According to ML-r2SCAN+rVV10, (SiO2)0.94(HfO2)0.06 glass (remark: a learned potential made the glass) has an energy of formation from the elements of -3.01 eV atom⁻¹. According to ML-r2SCAN+rVV10, La0.94Hf0.06O0.914N0.411 glass (remark: a learned potential made the glass) has an energy of formation from the elements of -2.90 eV atom⁻¹. At the ML-r2SCAN meta-GGA level, Si91B9 glass (at.%) (remark: a learned potential made the glass) shows an energy of formation from the elements of 0.26 eV atom⁻¹. According to ML-r2SCAN+rVV10, Zr76N11H13 glass (at.%, ρ = 2.310 g/cm³) (remark: a learned potential made the glass) has an energy of formation from the elements of -0.41 eV atom⁻¹. According to ML-r2SCAN+rVV10, Ga24Ge10Te66 glass (at.%) (remark: a learned potential made the glass) has an energy of formation from the elements of -0.14 eV atom⁻¹. According to ML-r2SCAN+rVV10, (SnO2)0.42(ZnO)0.4(WO3)0.18 glass (remark: a learned potential made the glass) has an energy of formation from the elements of -1.82 eV atom⁻¹. At the ML-r2SCAN+rVV10 level, (Bi2O3)0.562(PbO)0.297(TiO2)0.141 glass (remark: a learned potential made the glass) shows an energy of formation from the elements of -1.47 eV atom⁻¹. According to ML-r2SCAN+rVV10, Si0.95Al0.05O1.486N0.326 glass (remark: a learned potential made the glass) has an energy of formation from the elements of -2.55 eV atom⁻¹. At the ML-r2SCAN+rVV10 level, Si78H22 glass (ρ = 1.986 g/cm³) (remark: a learned potential made the glass) shows an energy of formation from the elements of 0.24 eV atom⁻¹. At the ML-r2SCAN+rVV10 level, La0.45Ta0.43Zr0.12O1.447N0.362 glass (remark: a learned potential made the glass) shows an energy of formation from the elements of -3.10 eV atom⁻¹. According to ML-r2SCAN+rVV10, C78H22 glass (ρ = 2.818 g/cm³) (remark: a learned potential made the glass) has an energy of formation from the elements of 0.44 eV atom⁻¹. According to ML-r2SCAN+rVV10, (Lu2O3)0.606(B2O3)0.156(TiO2)0.165(La2O3)0.073 glass (remark: a learned potential made the glass) has an energy of formation from the elements of -3.54 eV atom⁻¹. At the ML-r2SCAN meta-GGA level, Zr87Al13 glass (at.%) (remark: a learned potential made the glass) shows an energy of formation from the elements of -0.01 eV atom⁻¹. According to ML-r2SCAN+rVV10, Ge12Te21S67 glass (at.%) (remark: a learned potential made the glass) has an energy of formation from the elements of -0.01 eV atom⁻¹. According to ML-r2SCAN+rVV10, (Al2O3)0.274(WO3)0.459(BaO)0.268 glass (remark: a learned potential made the glass) has an energy of formation from the elements of -2.83 eV atom⁻¹. According to ML-r2SCAN+rVV10, (HfO2)0.753(ZrO2)0.172(Lu2O3)0.075 glass (remark: a learned potential made the glass) has an energy of formation from the elements of -3.74 eV atom⁻¹.